Hf<sub>2</sub>VCo<sub>5</sub>B<sub>2</sub> [P4/mbm]
functional: ML-DFT-r2SCAN
plasma energy ħω_p: 2.6 eV

a-P<sub>11</sub>Se<sub>70</sub>S<sub>19</sub>
functional: ML-r²SCAN+rVV10
remark: a learned potential made the glass
gravimetric density: 3.6 g/cc

ScZr<sub>3</sub>C<sub>2</sub>S<sub>2</sub> [P3m1]
functional: ML-r²SCAN+rVV10
estimated band-gap energy: 0.0 eV

beta1-K2ThF6
functional: ML-r²SCAN0
ε<sub>s</sub>: 8